ML-HSE06 with spin–orbit coupling predicts that Zn₀.₅Cd₀.₀₆₂₅Mg₀.₄₃₇₅S₀.₂₅Se₀.₇₅/Si₀.₀₃₁₂₅Ge₀.₉₆₈₇₅, (001) orientation, at the in-plane lattice constant of GaAs (remark: this method failed a lab check) has an electron barrier from Zn₀.₅Cd₀.₀₆₂₅Mg₀.₄₃₇₅S₀.₂₅Se₀.₇₅ into Si₀.₀₃₁₂₅Ge₀.₉₆₈₇₅ of -0.13 eV.
ML-r²SCAN with HSE06 band edges gives Hf2Ni on Si(110), with segregated Mg (remark: this method failed a lab check) an electron injection barrier of 0.37 eV.
ML-DFT-r2SCAN predicts that the (210) surface of Ti5Si3 (space group I4/mcm) has a WF of 4.02 eV.
ML-DFT-r2SCAN predicts that BaBeO₂ (space group Immm) has a hole effective mass m_p* of 1.80 m_0.
ML-DFT-r2SCAN predicts that Cu₄₇Zr₃₀Zn₂₃ amorphous alloy (at.%) (remark: a learned potential made the glass) has a formation energy per atom (E_form) of -0.09 eV/atom.
ML-DFT-r2SCAN gives a (510) slab of Sr₂P₂O₇ (space group C2/m) an ionization potential of 6.20 eV.
ML-DFT-HSE06 predicts that a-Ga₁₇Se₈₃ (at.%) (remark: a learned potential made the glass) has a predicted E_g excluding tail states of 1.85 eV.
ML-r²SCAN+U and HSE06 predicts that MnFe₃Se₄ (space group Cm) has a static ε_r of 8.6.
ML-DFT-HSE06 gives Cs₂Na₂W₂O₃(PO₄)₂ (space group P6₃/m) a predicted electronic band gap of 3.11 eV.
ML-DFT-r2SCAN gives In₄As₂O₉ (space group P4₂/mmc) (calculated at 300 K) a κ_lat without phonon-isotope scattering of 4.2 W/m·K.
ML-r²SCAN with HSE06 band edges gives the MgEr/SiGe(001) interface (remark: this method failed a lab check; 4f levels left out) an electron injection barrier of 0.29 eV.
ML-DFT-r2SCAN predicts that amorphous Na54B33Pd13 (remark: a learned potential made the glass) has a material density of 2.87 g/cm³.
ML-DFT-r2SCAN gives Ba3Nb3Cu3Ni6Te10O5 (space group R3) a modulus of rigidity of 26.5 GPa.
ML-DFT-r2SCAN gives Sr₄Nb₈C₃O₂₃ (space group Pmm2) (remark: without LO-TO splitting) a top zone-centre optical mode of 1650 cm⁻¹.
ML-DFT-PBEsol gives Sr₂MnNi₉O₁₆ (space group I4/mmm) a bulk resistivity at room temperature of 51 μΩ·cm.
ML-r²SCAN+rVV10 with HSE06 band edges predicts that face-centered cubic Au(111)/cubic LaN(100) (remark: this method failed a lab check) has an electron injection barrier of -0.05 eV.
ML-r²SCAN with HSE06 band edges predicts that RuO2 on GaN(000-1) (remark: this method failed a lab check) has an electron injection barrier of 1.79 eV.
ML-r²SCAN+rVV10 gives cubic La₂Hf₂O₇(110) on a cubic ZnTe(110) substrate (remark: this method failed a lab check) a W_sep of 0.44 J/m².
ML-DFT-HSE06 predicts that N vacancy in SrCuN (space group P4/mmm) (remark: further charges may be stable) has a (+/0) charge transition level above the VBM of 0.89 eV.
ML-DFT-r2SCAN gives CoGe9 (space group R-3m) an enthalpy of formation of 0.07 eV/atom.
an ML model of a learned potential gives amorphous Sb84Ta16 oxide a mass density ρ_m of 4.83 g/cm³.
ML-r²SCAN+rVV10 gives amorphous La86Hf14 oxide (remark: a learned potential made the glass) an E of 84 GPa.
ML-r²SCAN+rVV10 predicts that Cs₃AgU₃Se₈ (space group R3̄m) has a hole effective mass m_p* of 4.1 m_0.
ML-r²SCAN with HSE06 band edges predicts that an interstitial hydrogen atom in hexagonal tungsten bronze-type AlF₃ (remark: further charges may be stable) has a (+/0) charge transition level above the VBM of 6.90 eV.